Neural-network predictions (not simulated directly).

We ran ML-r2SCAN with HSE06 band edges on a magnesium dopant on an aluminum site in rhombohedral silver aluminum oxide (AgAlO2) in R-3m (remark: further charges may be stable) and found that its acceptor level (0/−) above E_v is 0.2 eV.
When a nitrogen dopant on an oxygen site in monoclinic AgO3Se in C2/m is calculated with ML-r2SCAN with HSE06 band edges (remark: further charges may be stable), the acceptor level (0/−) above E_v is 1.3 eV.
We ran ML-HSE06 hybrid DFT on a chlorine dopant on a selenium site in tetragonal Ga2SeSi in I-42d (remark: further charges may be stable) and found that its acceptor level (0/−) above E_v is 1.5 eV.
We ran ML-HSE06 hybrid DFT on Si on Zn's site in Zn2Si5O12 in P21 (remark: further charges may be stable) and found that its acceptor level (0/−) above E_v is 5.6 eV.
When a nitrogen dopant on a selenium site in cubic bismuth iridium selenide BiIrSe in P213 is calculated with ML-HSE06 hybrid DFT (remark: further charges may be stable), the acceptor level (0/−) above E_v is 0.7 eV.
We ran ML-DD-RSH-CAM on an iridium dopant on a zirconium site in tetragonal O8SiZr3 in I-42m (remark: further charges may be stable) and found that its acceptor level (0/−) above E_v is 3.0 eV.
When Cr on Mg's site in Mg3CrO6 in R-3 is calculated with ML-r2SCAN with HSE06 band edges (remark: further charges may be stable), the acceptor level (0/−) above E_v is 2.3 eV.
We ran ML-HSE06 hybrid DFT on a cobalt dopant on a vanadium site in orthorhombic barium vanadium nitride Ba2VN3 in Cmce (remark: further charges may be stable) and found that its acceptor level (0/−) above E_v is 1.3 eV.
We ran ML-r2SCAN+rVV10 with HSE06 band edges on S on Tl's site in LaTlWS4 in P-1 (remark: further charges may be stable) and found that its acceptor level (0/−) above E_v is 0.5 eV.
We ran ML-r2SCAN with HSE06 band edges on a carbon dopant on an oxygen site in monoclinic CeI3O9 in P21/c (remark: further charges may be stable) and found that its acceptor level (0/−) above E_v is 2.2 eV.
We ran ML-HSE06 hybrid DFT on an arsenic dopant on a sulfur site in tetragonal InPS4 in I-4 (remark: further charges may be stable) and found that its acceptor level (0/−) above E_v is 1.9 eV.
We ran ML-r2SCAN+rVV10 with HSE06 band edges on a magnesium dopant on an indium site in monoclinic BiInS2Te in P21/m (remark: further charges may be stable) and found that its acceptor level (0/−) above E_v is 0.1 eV.
We ran ML-HSE06 hybrid DFT on a gold dopant on a scandium site in monoclinic strontium bismuth scandium oxide Sr2BiScO6 in P21/c (remark: further charges may be stable) and found that its acceptor level (0/−) above E_v is 3.1 eV.
When a barium-on-germanium antisite defect in orthorhombic Ba3F10Ge in Cmcm is calculated with ML-r2SCAN with HSE06 band edges (remark: further charges may be stable), the acceptor level (0/−) above E_v is 2.4 eV.
When Eu on Y's site in YZnPO in R-3m is calculated with ML-HSE06 hybrid DFT (remark: further charges may be stable), the acceptor level (0/−) above E_v is 0.7 eV.
We ran ML-HSE06 hybrid DFT on a selenium-on-indium antisite defect in tetragonal lithium indium selenide LiIn5Se8 in P-42m (remark: further charges may be stable) and found that its acceptor level (0/−) above E_v is 0.9 eV.